Estimates from a network trained on simulations for known or invented materials.

Calculations on In0.75Ga0.25As0.8125Sb0.1875/In0.9375Ga0.0625As (substrate: InP(001)) with ML-HSE06 + spin-orbit coupling (remark: this method failed a lab check) yield a valence band offset Ev(In0.75Ga0.25As0.8125Sb0.1875) − Ev(In0.9375Ga0.0625As) of 0.20 eV.
Calculations on K2PdCl2F4 (space group I4/mmm) with ML-DFT-r2SCAN yield a conduction-band effective mass of 0.85 m₀.
Calculations on CoAl(110) on Sn-terminated Ti2SnC(0001) with ML-r2SCAN+rVV10 (remark: this method failed a lab check) yield a W_sep of 2.68 J m⁻².
With ML-RPBE, we obtain for the BaNp2N4 (111) surface (space group Fd-3m) an OH adsorption energy (RPBE) of -1.16 eV.
With ML-r2SCAN+rVV10, we obtain for a film of tetragonal SrHBr(001) on cubic FeSi(100) (remark: this method failed a lab check) a W_sep of 0.56 J m⁻².
Calculations on C28H26AgN4O6 (space group P-1) with ML-DFT-HSE06 yield an estimated VBM–CBM gap of 2.91 eV.
With ML-r2SCAN+rVV10 with HSE06 band edges, we obtain for Sn(100) on diamond-type C(001) an n-type Schottky barrier height of 4.43 eV.
With an ML model of a dielectric-dependent hybrid + spin-orbit coupling, we obtain for β-Al0.75In0.5Ga0.75O3/β-Al0.25In0.25Ga1.5O3 (substrate: β-Al0.5In0.25Ga1.25O3(−201)) (remark: this method failed a lab check) a valence band offset Ev(β-Al0.75In0.5Ga0.75O3) − Ev(β-Al0.25In0.25Ga1.5O3) of 0.16 eV.